Machine-learning estimates, not calculations

* SiC (P63mc), Ba in interstitial configuration with charge +2, 4H: estimated HSE06 migration barrier 2.42 eV
* ZrO2, interstitial Cr atom, q = +6, monoclinic: ML-estimated HSE06 migration energy 2.06 eV
* AlAs (F-43m), Ru interstitial, q = +2, zinc-blende: ML-predicted r2SCAN migration energy 1.47 eV
* HfSiO4 (I41/amd), P hopping via vacancies, zircon-type, on O's site, paired with a vacancy of O, charge +1: surrogate r2SCAN rate-limiting migration barrier 2.43 eV
* Al2O3, Ge(i) carrying total charge -2, θ-phase: surrogate HSE06 activation energy for migration 0.62 eV